Approximate values from a learned model for materials that may not exist (not simulated directly):

ML-r2SCAN run on Co0.54Hf0.31Ni0.15 glass (remark: a learned potential made the glass; the modulus is about 15% above a fully relaxed glass's) finished: elastic modulus = 130 GPa
ML-r2SCAN run on a-SiO2/a-HfO2 heterostructure with a ternary oxide interlayer of 50 cation% Ge and 50 cation% W at a cation sheet density of 10.9×10¹⁴ cm⁻² (remark: a learned potential made the glass; this method failed a lab check; the HfO2 is largely crystalline) finished: V_th shift = -0.198 V
ML-HSE06 run on CdBeSe2 in P-4m2 finished: estimated E_g = 2.54 eV
ML-r2SCAN run on YReCo in Imma finished: shear modulus = 52 GPa
ML-r²SCAN+U+rVV10 run on Al2TiO5 in No. 36 finished: estimated E_g = 3.69 eV
ML-r²SCAN+rVV10 run on zinc-blende AlSb(110) with a hexagonal Re(0001) overlayer (remark: this method failed a lab check) finished: work of separation = 2.42 J m-2
ML-r²SCAN with HSE06 band edges run on ZrPt3 on 4H-SiC(0001) (remark: this method failed a lab check) finished: Φ_Bn = 1.80 eV
ML-r²SCAN+rVV10 run on interface between Ba(110) and Ga2O3(100) (β-gallia type) (remark: this method failed a lab check) finished: work of separation = 1.25 J m-2